Ga$_5$Sb$_3$Te$_5$ (P$\bar{4}$2m)
functional: ML-hybrid DFT (HSE06)
predicted E$_g$: 1.02 eV